Properties predicted by machine learning for materials that may not exist:

When orthorhombic Cs2MgSe2 (space group Ibam) (T/K = 300) is calculated with ML-r2SCAN+rVV10, the isotopically pure lattice thermal conductivity is 0.86 W m⁻¹ K⁻¹.
We ran ML-r2SCAN+rVV10 on hexagonal CdSe (cadmium selenide) (space group P6_3mc) (temperature: 300) and found that its average lattice thermal conductivity κL at 300 K without isotope scattering (Boltzmann transport equation, r2SCAN) is 5.3 W m⁻¹ K⁻¹.
When triclinic ZnCrO3 (space group P-1) (T/K = 300) is calculated with ML-r2SCAN+U, the isotopically pure lattice thermal conductivity is 6.5 W m⁻¹ K⁻¹.
When triclinic Tl3InBi4O8F8 (space group P1) (T/K = 300) is calculated with ML-r2SCAN+rVV10, the isotopically pure lattice thermal conductivity is 1.55 W m⁻¹ K⁻¹.